Surrogate-model predictions

formula, space group, system, theory, result
4H-SiC, -, N interstitial complexed with Se substituting for C, estimated HSE06, E_bind for Se_C⁰ + N_i⁻ -> (Se_C–N_i)⁻ (energy released on pairing) 0.44 eV
AlN, -, Ti substituting for Al complexed with Na substituting for Al, estimated HSE06, E_bind for E_F at midgap (energy released on pairing) 1.38 eV
α-Al2O3, R-3c, As on O's site next to C on O's site, surrogate HSE06, E_bind for neutral defects (energy released on pairing) 2.65 eV
rutile TiO2, "P42/mnm, tetragonal", Ti vacancy complexed with In substituting for Ti, estimated HSE06, E_bind for In_Ti⁰ + V_Ti⁰ -> (In_Ti–V_Ti)⁰ (energy released on pairing) 0.39 eV
c-In2O3, -, Y substituting for In complexed with Cl substituting for O, ML-predicted HSE06, E_bind for neutral defects (energy released on pairing) -0.08 eV
InP, -, Cu interstitial complexed with N substituting for P, surrogate HSE06, E_bind for E_F at the CBM (energy released on pairing) 0.12 eV
beta-Si3N4, "P63/m, hexagonal", Ta substituting for Si complexed with Ta substituting for Si, surrogate HSE06, E_bind for Ta_Si⁺ + Ta_Si⁺ -> (Ta_Si–Ta_Si)²⁺ (energy released on pairing) -0.39 eV
Si2N2O, "Cmc21, orthorhombic", C substituting for Si complexed with Ag substituting for Si, surrogate HSE06, E_bind for Ag_Si⁻ + C_Si⁰ -> (Ag_Si–C_Si)⁻ (energy released on pairing) 1.15 eV
CaF2, "Fm-3m, cubic", N substituting for F complexed with Mg substituting for Ca, ML-estimated HSE06, E_bind for Mg_Ca⁰ + N_F²⁻ -> (Mg_Ca–N_F)²⁻ (energy released on pairing) 0.54 eV
alpha-quartz GeO2, -, Be interstitial complexed with B substituting for Ge, estimated HSE06, E_bind for B_Ge⁻ + Be_i⁰ -> (B_Ge–Be_i)⁻ (energy released on pairing) 0.92 eV
BN, "F-43m, cubic", Ni interstitial complexed with the Cr interstitial, surrogate HSE06, E_bind for Cr_i⁺ + Ni_i⁺ -> (Cr_i–Ni_i)²⁺ (energy released on pairing) 0.17 eV
GaP, -, Si substituting for Ga complexed with Ag substituting for Ga, estimated HSE06, E_bind for Ag_Ga²⁻ + Si_Ga⁺ -> (Ag_Ga–Si_Ga)⁻ (energy released on pairing) 0.75 eV
polar orthorhombic HfO2, "Pca21, orthorhombic", Be interstitial complexed with Y substituting for Hf, ML-estimated HSE06, E_bind for Y_Hf⁻ + Be_i⁰ -> (Y_Hf–Be_i)⁻ (energy released on pairing) 0.2 eV
rutile SnO2, P42/mnm, Re on Sn's site next to interstitial Co, surrogate HSE06, E_bind for Re_Sn²⁺ + Co_i²⁺ -> (Re_Sn–Co_i)⁴⁺ (energy released on pairing) -1.36 eV
InGaZnO4, P2/m, "Re on Zn's site next to Ti on In's site, an ordered alloy", estimated HSE06, E_bind for E_F at the VBM (energy released on pairing) -1.04 eV
rhombohedral LaAlO3, R-3c, Mg on Al's site next to interstitial Li, ML-predicted HSE06, E_bind for Mg_Al⁺ + Li_i⁺ -> (Mg_Al–Li_i)²⁺ (energy released on pairing) 0.11 eV
GaN, -, Y substituting for Ga complexed with Sb substituting for Ga, surrogate HSE06, E_bind for Sb_Ga²⁺ + Y_Ga⁰ -> (Sb_Ga–Y_Ga)²⁺ (energy released on pairing) 0.02 eV
Ge, -, vanadium interstitial complexed with substitutional B, estimated HSE06, E_bind for B_Ge⁻ + vanadium_i⁺ -> (B_Ge–vanadium_i)⁰ (energy released on pairing) 0.45 eV
cubic diamond (C), -, F interstitial complexed with substitutional In, estimated HSE06, E_bind for neutral defects (energy released on pairing) 3.16 eV
α-SnO, "P4/nmm, tetragonal", Co interstitial complexed with Sc substituting for Sn, surrogate HSE06, E_bind for neutral defects (energy released on pairing) 1.29 eV
MgO, Fm-3m, Br on O's site next to interstitial F, ML-predicted HSE06, E_bind for E_F at the CBM (energy released on pairing) 0.63 eV
alpha-quartz SiO2, P3221, B on Si's site next to Re on Si's site, ML-predicted HSE06, E_bind for B_Si⁻ + Re_Si⁰ -> (B_Si–Re_Si)⁻ (energy released on pairing) 0.42 eV
monoclinic Ga2O3, -, I substituting for O complexed with Al substituting for Ga, estimated HSE06, E_bind for Al_Ga⁰ + I_O²⁺ -> (Al_Ga–I_O)²⁺ (energy released on pairing) 0.04 eV
HfZrO4, "Pc, monoclinic", "Re substituting for Zr complexed with Al substituting for Zr, ordered alloy phase", ML-estimated HSE06, E_bind for Al_Zr⁻ + Re_Zr³⁺ -> (Al_Zr–Re_Zr)²⁺ (energy released on pairing) 0.79 eV
GaAs, -, Cr interstitial complexed with Ca substituting for Ga, ML-HSE06, E_bind for neutral defects (energy released on pairing) 1.54 eV
CuAu-I ordered InGaAs2, "P-4m2, tetragonal", "K interstitial complexed with Ag substituting for In, ordered alloy phase", estimated HSE06, E_bind for Ag_In⁻ + K_i⁺ -> (Ag_In–K_i)⁰ (energy released on pairing) 0.49 eV
m-ZrO2, -, Ti substituting for Zr complexed with B substituting for Zr, surrogate HSE06, E_bind for neutral defects (energy released on pairing) 0.31 eV
zinc-blende CdTe, F-43m, Ga on Cd's site next to Li on Cd's site, ML-estimated HSE06, E_bind for neutral defects (energy released on pairing) 1.83 eV
AlAs, -, Na interstitial complexed with the Cl interstitial, surrogate HSE06, E_bind for Cl_i⁺ + Na_i⁺ -> (Cl_i–Na_i)²⁺ (energy released on pairing) -0.07 eV
zircon-type HfSiO4, -, Ni interstitial complexed with W substituting for Si, ML-estimated HSE06, E_bind for W_Si²⁻ + Ni_i²⁻ -> (W_Si–Ni_i)⁴⁻ (energy released on pairing) 0.77 eV
diamond cubic Si, Fd-3m, Pd on Si's site next to a vacancy of Si, estimated HSE06, E_bind for neutral defects (energy released on pairing) 2.36 eV